## SnZn₃Rh₄ (Im3̄m, cubic)
ML-r²SCAN results
shear modulus: 88 GPa

## Ca6Ta2V3SiO18 (P-1)
ML-r²SCAN+U results
shear modulus: 101 GPa

## MnZn₃Se₄ (P4̄3m, cubic)
ML-r²SCAN+rVV10 results
shear modulus: 24.8 GPa

## GaGeAsO₆ (P1, triclinic)
ML-r²SCAN results
shear modulus: 76 GPa